Cu2Ga2TeS3 (C2)
functional: ML-r²SCANh
electronic permittivity: 7.52

Ba10Sr5Zn3O18 (C2/m)
functional: ML-r2SCAN meta-GGA
electronic permittivity: 3.86

LuAl3Te6 (P-1)
functional: ML-r2SCAN meta-GGA
electronic permittivity by r2SCAN: 6.75

LiYHf5Zr10O30 (P1)
functional: ML-HSE06 hybrid DFT
electronic permittivity: 5.05